Estimated by a model fitted to DFT

1. Si (space group Fd-3m), Ta migration by the vacancy mechanism, diamond-cubic, on Si's site, paired with a vacancy of Si, charge 0: ML-estimated r2SCAN activation energy for migration 2.03 eV
2. ZrO2, +2 state of Pd atom at an interstitial site, tetragonal: estimated r2SCAN migration barrier 2.23 eV
3. zinc-blende ZnSe, interstitial S atoms [+1]: ML-predicted HSE06 migration barrier 0.78 eV
4. In2O3 (space group Ia-3), substitutional C on the O sublattice diffusing with a O vacancy, q = -2, bixbyite: surrogate r2SCAN energy barrier for diffusion (excluding formation) 2.55 eV